Surrogate-model predictions

Compound & Space group & System & Theory & Result \\
\hline
alpha-quartz SiO2 & P3221 & Ca replacing a Si atom paired with Ga replacing a Si atom & estimated HSE06 & reaction energy gain for Ca_Si(+1) + Ga_Si(0) → Ca_Si–Ga_Si(+1) 1.74 eV \\
InGaZnO4 & P2/m & nearest-neighbour pair of Hf substituting for Zn and Sn occupying one In site, an ordered alloy & ML-HSE06 & binding energy for E_F pinned at the conduction band's bottom -0.5 eV \\
beta-Ga2O3 & - & substitutional carbon on the gallium sublattice paired with substitutional sulfur on the oxygen sublattice & ML-predicted HSE06 & energy gain upon C_Ga(+1) + S_O(0) → C_Ga–S_O(+1) 1.08 eV \\
monoclinic HfO2 & - & complex of Al substituting for Hf and one Ni atom in place of a host Hf atom at nearest-neighbour separation & estimated HSE06 & binding energy (positive if they attract) (between neutral defects) 0.98 eV \\
cubic Y2O3 & Ia-3 & S at an O site next to W replacing an Y atom & ML-estimated HSE06 & reaction energy gain for S_O(0) + W_Y(+2) → S_O–W_Y(+2) 0.82 eV \\
litharge-type SnO & - & interstitial C atom and Mo substituting for Sn side by side & ML-estimated HSE06 & complex binding energy for total charge +2 0.61 eV \\
Hf0.5Zr0.5O2 in hafnia's polar orthorhombic form, with Hf and Zr in alternate (001) planes & - & single Cd atom replacing Zr and a single Li atom replacing Zr side by side & surrogate HSE06 & binding energy of the complex formed via Cd_Zr(0) + Li_Zr(0) → Cd_Zr–Li_Zr(0) 1.12 eV \\
α-Al2O3 & - & Na atom occupying an Al site next to a Fe_i interstitial & ML-HSE06 & binding energy (positive if they attract) (Na_Al(-1) + Fe_i(+3) → Na_Al–Fe_i(+2)) 2.44 eV \\
cubic Sc2O3 & Ia-3 & Ba_Sc-V_Sc complex & surrogate HSE06 & energy gain upon Ba_Sc(-1) + v_Sc(0) → Ba_Sc–v_Sc(-1) 1.33 eV \\
wurtzite BeO & - & Be monovacancy with the Sr_Be substitutional defect as its nearest neighbour & ML-predicted HSE06 & binding energy of the complex formed via Sr_Be(0) + v_Be(+1) → Sr_Be–v_Be(+1) 2.43 eV \\
zinc-blende SiGe & - & substitutional Be on the Si sublattice beside B in place of one Si atom, an ordered alloy & ML-predicted HSE06 & stabilization energy of the pair in B_Si(-1) + Be_Si(-2) → B_Si–Be_Si(-3) -0.69 eV \\
cuprite Cu2O & - & 1NN complex of Fe substituting for Cu with a single Sr atom replacing Cu & ML-predicted HSE06 & E_B (neutral) 0.76 eV \\
monoclinic ZrO2 & P21/c & P on O's site next to interstitial K & ML-estimated HSE06 & binding energy (positive if they attract) (between neutral defects) 3.3 eV \\
rhombohedral LaAlO3 & R-3c & Ba_Al-F_O complex & ML-HSE06 & binding energy evaluated at the conduction band's bottom 0.67 eV \\
wurtzite ZnO & - & C atom occupying an O site next to Mg on the Zn site & ML-HSE06 & binding energy of the -1 complex -0.26 eV \\
diamond cubic Si & Fd-3m & nearest-neighbour configuration of the Fe interstitial and one S atom in place of a host Si atom & ML-predicted HSE06 & charge-conserving binding energy for S_Si(+1) + Fe_i(+1) → S_Si–Fe_i(+2) 0.31 eV \\
zinc-blende GaAs & - & complex of one Li atom in an interstitial position and the Se-on-As substitution at nearest-neighbour separation & surrogate HSE06 & fixed-charge binding energy (q = 0) -0.12 eV \\
diamond & - & As occupying one C site as a nearest neighbour of the Ni interstitial & ML-HSE06 & binding energy (positive if they attract) (As_C(+1) + Ni_i(-1) → As_C–Ni_i(0)) 2.19 eV \\
bulk 2H-WS2 & - & Ni at an interstitial site and a single Ta atom replacing W on neighbouring sites & estimated HSE06 & neutral-state association energy 1.25 eV \\
fluorite CeO2 & - & La on Ce's site next to Mg on Ce's site & ML-predicted HSE06 & binding energy (positive if they attract) (La_Ce(-1) + Mg_Ce(+1) → La_Ce–Mg_Ce(0)) 0.84 eV \\
anatase TiO2 & I41/amd & interstitial Cl paired with F substituting for O at nearest-neighbour distance & ML-HSE06 & binding energy (positive if they attract) (F_O(+1) + Cl_i(+1) → F_O–Cl_i(+2)) 0.02 eV \\
tetragonal rutile SnO2 & - & Si on Sn's site next to a vacancy of Sn & ML-HSE06 & complex binding energy for total charge -1 1.06 eV \\
zinc-blende GaSb & F-43m & Te on Sb's site next to interstitial Cr & ML-HSE06 & binding energy (positive if they attract) (Te_Sb(+1) + Cr_i(0) + e⁻ → Te_Sb–Cr_i(0)) 0.25 eV \\
c-BN & - & Mo_B substitution paired with tin in place of one boron atom & estimated HSE06 & binding energy (positive if they attract) (between neutral defects) 1.64 eV \\